{"compound": "NiAsF5", "space_group": "Cc, no. 9", "method": "ML-DFT-r2SCAN", "(e_31,f²/ε)_max [GPa]": 2.26}
{"compound": "Mg2MnAs2", "space_group": "Cmc2_1, no. 36", "method": "ML-r²SCAN and PBEsol+U", "(e_31,f²/ε)_max [GPa]": 2.08}
{"compound": "tungsten oxytetrachloride", "space_group": "I4, no. 79", "method": "ML-r²SCAN+rVV10 and r²SCAN", "(e_31,f²/ε)_max [GPa]": 1.54}
{"compound": "Bi2BGaO6", "space_group": "R3, no. 146", "method": "ML-r²SCAN+U and HSE06", "(e_31,f²/ε)_max [GPa]": 41.90}
{"compound": "ordered YSb3Te4.5S1.5", "space_group": "C2, no. 5", "method": "ML-r²SCAN+rVV10 and r²SCAN", "(e_31,f²/ε)_max [GPa]": 1.47}
{"compound": "MgScH2F7", "space_group": "C2", "method": "ML-DFT-r2SCAN", "(e_31,f²/ε)_max [GPa]": 1.52}
{"compound": "CuGaTeSe", "space_group": "Cc", "method": "ML-DFT-r2SCAN", "(e_31,f²/ε)_max [GPa]": 0.05}
{"compound": "AgIn5S4Se4", "space_group": "P-42m, no. 111", "method": "ML-r²SCAN+rVV10 and r²SCAN", "(e_31,f²/ε)_max [GPa]": 1.06}
{"compound": "Mg2GeAsP2", "space_group": "Pmm2, no. 25", "method": "ML-DFT-r2SCAN", "(e_31,f²/ε)_max [GPa]": 0.25}
{"compound": "TlMnNpO6", "space_group": "P312", "method": "ML-r²SCAN+U and HSE06", "(e_31,f²/ε)_max [GPa]": 1.27}
{"compound": "ordered inverse spinel zinc orthotitanate", "method": "ML-DFT-r2SCAN", "(e_31,f²/ε)_max [GPa]": 0.00}
{"compound": "B2TeS2", "space_group": "I4_1md, no. 109", "method": "ML-DFT-r2SCAN", "(e_31,f²/ε)_max [GPa]": 0.58}